Properties predicted by machine learning for real and hypothetical materials (not first-principles results).

[ML-r²SCAN+rVV10 with HSE06 band edges] cubic Sc₄C₃ (110)/orthorhombic NdRhO₃ (100) heterointerface (remark: 4f levels left out): valence-band edge of the film above that of the substrate = 1.6 eV
[ML-r²SCAN+rVV10 with HSE06 band edges] trigonal MgI₂ (0001)/trigonal BiPO₄ (0001) heterointerface: valence-band edge of the film above that of the substrate = 1.2 eV
[ML-r²SCAN+rVV10 with HSE06 band edges] orthorhombic Cu₂MgSiSe₄ (010)/tetragonal SnO₂ (110) heterointerface, lattice match 2: valence-band edge of the film above that of the substrate = 2.7 eV
[ML-r²SCAN+rVV10 with HSE06 band edges] cubic NaCl (100)/cubic In₂O₃ (100) heterointerface: valence-band edge of the film above that of the substrate = -0.6 eV
[ML-r²SCAN+rVV10 with HSE06 band edges] P63/mmc InGaO3(0001) on Pa-3 SrN2O6(111): valence-band edge of the film above that of the substrate = 1.5 eV
[ML-r²SCAN+rVV10 with HSE06 band edges] Pnnm RuSb2(110) on Pnnm InS(100), fit 2: valence-band edge of the film above that of the substrate = 1.2 eV
[ML-r²SCAN+rVV10 with HSE06 band edges] monoclinic Y₂SiO₅ (111̄)/orthorhombic SrZrO₃ (010) heterointerface, lattice match 2: valence-band edge of the film above that of the substrate = -0.4 eV
[ML-r²SCAN+rVV10 with HSE06 band edges] tetragonal ZrSiO₄ (110)/cubic Si (111) heterointerface, lattice match 2: valence-band edge of the film above that of the substrate = -4.6 eV
[ML-r²SCAN+rVV10 with HSE06 band edges] P3121 Te(10-10) on Fd-3m Si(111), fit 2: valence-band edge of the film above that of the substrate = 0.5 eV
[ML-r²SCAN+rVV10 with HSE06 band edges] Fm-3m BaS(100) on Fm-3m SrF2(111), fit 2: valence-band edge of the film above that of the substrate = 4.4 eV
[ML-r²SCAN+rVV10 with HSE06 band edges] Fm-3m PbSe(111) on F-43m InSb(110): valence-band edge of the film above that of the substrate = 0.0 eV
[ML-r²SCAN+rVV10 with HSE06 band edges] P-31m PbSb2O6(11-20) on Cmc21 Gd3GaO6(110) (remark: 4f levels left out): valence-band edge of the film above that of the substrate = 0.3 eV
[ML-r²SCAN+rVV10 with HSE06 band edges] trigonal MgBr₂ (0001)/orthorhombic PdS₂ (001) heterointerface: valence-band edge of the film above that of the substrate = -2.7 eV
[ML-r²SCAN+rVV10 with HSE06 band edges] I4/mmm KrF2(101) on R-3m KErTe2(10-11), fit 2 (remark: 4f levels left out): valence-band edge of the film above that of the substrate = -3.1 eV
[ML-r²SCAN+rVV10 with HSE06 band edges] tetragonal HfO₂ (100)/rhombohedral SrZrN₂ (101̄4) heterointerface, lattice match 2: valence-band edge of the film above that of the substrate = -2.2 eV
[ML-r²SCAN+rVV10 with HSE06 band edges] tetragonal NiF₂ (100)/hexagonal SrTa₄O₁₁ (101̄2) heterointerface: valence-band edge of the film above that of the substrate = -0.6 eV
[ML-r²SCAN+rVV10 with HSE06 band edges] cubic CdS (110)/tetragonal AlInP₂ (100) [zincblende (110)] heterointerface, lattice match 3: valence-band edge of the film above that of the substrate = -0.9 eV
[ML-r²SCAN+rVV10 with HSE06 band edges] rhombohedral RbHoS₂ (112̄0)/monoclinic La₂SiO₅ (100) heterointerface (remark: 4f levels left out): valence-band edge of the film above that of the substrate = 1.8 eV
[ML-r²SCAN+rVV10 with HSE06 band edges] R3m GeTe(11-20) on Fddd InOF(101): valence-band edge of the film above that of the substrate = 3.5 eV
[ML-r²SCAN+rVV10 with HSE06 band edges] R-3c TeO3(10-11) on Amm2 La4O4Se3(100): valence-band edge of the film above that of the substrate = -2.6 eV
[ML-r²SCAN+rVV10 with HSE06 band edges] tetragonal BaAl₂Te₄ (100)/tetragonal ThOS (001) heterointerface: valence-band edge of the film above that of the substrate = 0.8 eV
[ML-r²SCAN+rVV10 with HSE06 band edges] cubic Ar (111)/cubic KHgF₃ (100) heterointerface: valence-band edge of the film above that of the substrate = -4.8 eV
[ML-r²SCAN+rVV10 with HSE06 band edges] GaSe (0001) (P6̄m2)/tetragonal InGaP₂ (001) [zincblende (100)] heterointerface, lattice match 4: valence-band edge of the film above that of the substrate = -0.9 eV
[ML-r²SCAN+rVV10 with HSE06 band edges] orthorhombic YAlO₃ (001)/trigonal HfSe₂ (0001) heterointerface: valence-band edge of the film above that of the substrate = -1.6 eV
[ML-r²SCAN+rVV10 with HSE06 band edges] Fm-3m GeTe(110) on I-42d CuInS2(103): valence-band edge of the film above that of the substrate = 0.8 eV
[ML-r²SCAN+rVV10 with HSE06 band edges] monoclinic La₂Si₂O₇ (011)/SiO₂ (101) (P4₁2₁2) heterointerface, lattice match 2: valence-band edge of the film above that of the substrate = 1.8 eV
[ML-r²SCAN+rVV10 with HSE06 band edges] tetragonal HgI₂ (001)/tetragonal ZrO₂ (001) heterointerface, lattice match 2: valence-band edge of the film above that of the substrate = 2.3 eV
[ML-r²SCAN+rVV10 with HSE06 band edges] cubic La₂Hf₂O₇ (110)/tetragonal Cu₂CdSnS₄ (001) heterointerface: valence-band edge of the film above that of the substrate = -2.1 eV
[ML-r²SCAN+rVV10 with HSE06 band edges] hexagonal PbI₂ (0001) [4H polytype]/cubic K₂PtCl₆ (111) heterointerface: valence-band edge of the film above that of the substrate = 1.1 eV
[ML-r²SCAN+rVV10 with HSE06 band edges] trigonal CaI₂ (0001)/monoclinic In₆S₇ (001) heterointerface: valence-band edge of the film above that of the substrate = -1.6 eV
[ML-r²SCAN+rVV10 with HSE06 band edges] I4/mmm La2O2Te(101) on Fm-3m PbSe(100): valence-band edge of the film above that of the substrate = -0.1 eV
[ML-r²SCAN+rVV10 with HSE06 band edges] cubic MgS (100)/tetragonal ZnP₂ (001) heterointerface, lattice match 2: valence-band edge of the film above that of the substrate = -1.2 eV